{"formula": "Rb3TlCe2Se6", "sg": "C2/m", "xc": "ML-r2SCAN+rVV10 shifted to the HSE06 gap", "maximum theoretical PV efficiency for a 0.5-micrometer-thick absorber (direct absorption only) [%]": 25.1}
{"formula": "Sr4CoMn2O9", "sg": "No. 1", "xc": "ML-r2SCAN+U shifted to the HSE06 gap", "maximum theoretical PV efficiency for a 0.5-micrometer-thick absorber (direct absorption only) [%]": 0.6}
{"formula": "Ca18H8N4O2", "sg": "No. 14", "xc": "ML-r2SCAN+rVV10 shifted to the HSE06 gap", "maximum theoretical PV efficiency for a 0.5-micrometer-thick absorber (direct absorption only) [%]": 20.0}
{"formula": "Mn3V4Sn3Ge8O28", "sg": "No. 4", "xc": "ML-r2SCAN+U shifted to the HSE06 gap", "maximum theoretical PV efficiency for a 0.5-micrometer-thick absorber (direct absorption only) [%]": 8.0}